| compound | space group | functional | elastic tensor component C13 [GPa] |
|---|---|---|---|
| Cs1 Er1 Te3 Zn1 | Cmcm | ML-r²SCAN+rVV10 | 9 |
| Co1 F6 Sr2 | P-1 | ML-r²SCAN+U | 53 |
| C6H18I4N2Be | P2_1/c | ML-r²SCAN+rVV10 | 8 |
| BiIn3Se6 | P21/m | ML-r²SCAN+rVV10 | 25 |
| LuCuPO | P4/nmm | ML-r2SCAN | 68 |
| Mn1 Mo3 O9 | Cc | ML-r²SCAN+U | 25 |
| Cu1 Ga1 La1 Ni1 Si1 | P4/nmm | ML-r2SCAN | 90 |
| Al7 S10 | R32 | ML-r²SCAN+rVV10 | 11 |
| Co2 La3 Si2 | P-1 | ML-r2SCAN | 42 |
| Cr1 Mo3 Si8 | P4/mmm | ML-r2SCAN | 100 |
| C2H2Cl2N2GeS2 | P2_12_12_1 | ML-r²SCAN+rVV10 | 6 |
| O2 Ti3 | I4_1md | ML-r²SCAN+rVV10 | 123 |
| Ca1 F6 Pd2 | I4/mmm | ML-r2SCAN | 62 |
| Al2 B2 Sm1 | Fddd | ML-r2SCAN | 56 |
| As1 Pd1 Sc1 | Pnma | ML-r2SCAN | 80 |
| Na2LiC16Te | P3m1 | ML-r2SCAN | 7 |
| Al2 Ga3 Nb22 Ni7 | Cc | ML-r2SCAN | 122 |
| Ba1 S8 Se16 Sr2 V18 | R-3 | ML-r²SCAN+rVV10 | 32 |
| As3 Se3 Ti10 | P-62m | ML-r2SCAN | 83 |
| Pt5Si | C2/m | ML-r2SCAN | 193 |
| Hf2 N11 Sc9 Ti2 | R3m | ML-r2SCAN | 102 |
| Au3 La8 Sc4 W9 | R3m | ML-r2SCAN | 62 |
| Cu2AlSnTe4 | I-42m | ML-r²SCAN+rVV10 | 42 |
| As6 Cu1 Ni8 S13 Tb4 | R3 | ML-r2SCAN | 62 |